According to ML-r2SCAN, K2TeO4 in C2/c has a r2SCAN-calculated ε_inf of 2.77.
According to ML-r2SCAN+U+rVV10 and HSE06, CdRe2O8 in C2/m has an ion-clamped dielectric constant of 3.14.
According to ML-HSE06, monoclinic In2Ga4O9 in C2/m, #12 has an ion-clamped dielectric constant of 3.63.
At the ML-r2SCAN level, HfInSi4AgSe6S3 in Pmmn shows a r2SCAN-calculated ε_inf of 6.72.